Properties predicted by machine learning for materials that may not exist (not first-principles results):

With ML-r²SCAN+rVV10, we obtain for orthorhombic LaBi3O6 (space group Cmcm) a mh* (DOS) of 2.88 mₑ.
With ML-r2SCAN, we obtain for Ca2Cu2Ga3 (space group Cmcm) an imaginary part of the interband dielectric function at 2 eV of 16.1.
Calculations on Mg2NbN3 (space group R3c) with ML-r2SCAN yield a net magnetization of 0.000 Bohr magnetons per atom.
Calculations on TiCr2Al (space group Fm-3m) with ML-r2SCAN yield an abs((N_↑ − N_↓)/(N_↑ + N_↓)) at EF of 76.6 %.